Calculated results with some random noise added

rutile SnO2 in P42/mnm, Ga_Sn-N_O complex; approximate HSE06; binding energy with pair and constituents neutral 0.45 eV
β-Si3N4 in P63/m, complex of carbon replacing a silicon atom and a missing silicon atom; approximate HSE06 (remark: C_Si–v_Si can rearrange into a lower defect; v_Si can rearrange into a lower defect); reaction energy gain for C_Si(0) + v_Si(0) → C_Si–v_Si(0) 2.35 eV